Estimated by a model fitted to DFT

4H-CSi in #186, Ag–O complex (AgSi–OC) by ML-HSE06 -> binding energy (positive if they attract) (Ag_Si(-2) + O_C(+1) → Ag_Si–O_C(-1)) 4.19 eV
cubic Sc2O3 in Ia-3, S on O's site next to Ta on Sc's site by surrogate HSE06 -> binding energy (positive if they attract) (S_O(0) + Ta_Sc(0) → S_O–Ta_Sc(0)) 0.66 eV
cubic CaF$_2$ in #225, La–Mg complex (LaCa–MgCa) by ML-estimated HSE06 -> binding energy (positive if they attract) (La_Ca(+1) + Mg_Ca(0) → La_Ca–Mg_Ca(+1)) 0.2 eV
tetragonal HfO$_4$Si in #141, Cu–vacancy complex (CuSi–VSi) by surrogate HSE06 -> binding energy (positive if they attract) (between neutral defects) 1.16 eV
cubic C in #227, Be–Co complex (Be$_{\mathrm{C}}$–Co$_{\mathrm{i}}$) by estimated HSE06 -> binding energy (positive if they attract) (between neutral defects) 5.86 eV
Si, P–Mn complex (P$_{\mathrm{Si}}$–Mn$_{\mathrm{i}}$) by ML-predicted HSE06 -> binding energy (positive if they attract) (P_Si(+1) + Mn_i(0) → P_Si–Mn_i(+1)) 0.11 eV
monoclinic HfO$_2$, Be–C complex (BeHf–CO) by ML-estimated HSE06 -> binding energy (positive if they attract) (Be_Hf(-2) + C_O(+4) → Be_Hf–C_O(+2)) 4.79 eV
β-Ga$_2$O$_3$, vacancy–Ni complex (V$_{\mathrm{Ga}}$–Ni$_{\mathrm{i}}$) by estimated HSE06 -> binding energy (positive if they attract) (v_Ga(-3) + Ni_i(+1) → v_Ga–Ni_i(-2)) 2.85 eV
zinc-blende GaP in F-43m, F on P's site next to a vacancy of P by ML-estimated HSE06 -> binding energy (positive if they attract) (between neutral defects) 1.47 eV
InP, C–Cl complex (C$_{\mathrm{P}}$–Cl$_{\mathrm{i}}$) by ML-HSE06 -> binding energy (positive if they attract) (C_P(-1) + Cl_i(+1) → C_P–Cl_i(0)) 1.05 eV
monoclinic HfO$_4$Zr in #7, Sr–Li complex (Sr$_{\mathrm{Zr}}$–Li$_{\mathrm{i}}$), ordered alloy structure by surrogate HSE06 -> binding energy (positive if they attract) (Sr_Zr(+1) + Li_i(+1) → Sr_Zr–Li_i(+2)) 0.16 eV
rutile GeO$_2$ in #136, vacancy–Co complex (V$_{\mathrm{O}}$–Co$_{\mathrm{i}}$) by surrogate HSE06 -> binding energy (positive if they attract) (between neutral defects) 1.17 eV
InGaZnO4 in P2/m, #10, pair made of a F interstitial defect and a substitutional B impurity at the Zn site, long-range-ordered alloy by ML-predicted HSE06 -> binding energy (positive if they attract) (B_Zn(+1) + F_i(+1) → B_Zn–F_i(+2)) 0.35 eV
h-BN, Cu on B's site next to interstitial H by surrogate HSE06 -> binding energy (positive if they attract) (Cu_B(0) + H_i(+1) → Cu_B–H_i(+1)) 1.51 eV
MgO, Al–Be complex (Al$_{\mathrm{Mg}}$–Be$_{\mathrm{i}}$) by ML-HSE06 -> binding energy (positive if they attract) (Al_Mg(+1) + Be_i(0) → Al_Mg–Be_i(+1)) 0.41 eV
theta-Al2O3 in C2/m, interstitial Cr next to interstitial F by ML-HSE06 -> binding energy (positive if they attract) (Cr_i(0) + F_i(-1) → Cr_i–F_i(-1)) 0.45 eV
rutile O$_2$Sn, Mg–Y complex (MgSn–YSn) by estimated HSE06 -> binding energy (positive if they attract) (Mg_Sn(+1) + Y_Sn(0) → Mg_Sn–Y_Sn(+1)) 1.39 eV
GaN, Cu–F complex (Cu$_{\mathrm{Ga}}$–F$_{\mathrm{i}}$) by ML-predicted HSE06 -> binding energy (positive if they attract) (Cu_Ga(0) + F_i(+1) → Cu_Ga–F_i(+1)) 0.76 eV
OZn, Lu–S complex (LuZn–SO) by surrogate HSE06 -> binding energy (positive if they attract) (between neutral defects) -0.22 eV
baddeleyite (O$_2$Zr), In–N complex (InZr–NO) by ML-predicted HSE06 -> binding energy (positive if they attract) (In_Zr(-1) + N_O(+3) → In_Zr–N_O(+2)) 1.33 eV
AlN, As–As complex (AsAl–AsN) by surrogate HSE06 -> binding energy (positive if they attract) (As_Al(0) + As_N(0) → As_Al–As_N(0)) 1.01 eV
diamond-cubic Ge in Fd-3m, Te on Ge's site next to Te on Ge's site by estimated HSE06 -> binding energy (positive if they attract) (between neutral defects) -0.13 eV
alpha-quartz O$_2$Si in #154, Be–Li complex (Be$_{\mathrm{i}}$–Li$_{\mathrm{i}}$) by ML-HSE06 -> binding energy (positive if they attract) (Be_i(0) + Li_i(+1) → Be_i–Li_i(+1)) 0.66 eV
tetragonal SrTiO3 in I4/mcm, Mg on Ti's site next to Si on Sr's site by ML-predicted HSE06 -> binding energy (positive if they attract) (between neutral defects) 5.01 eV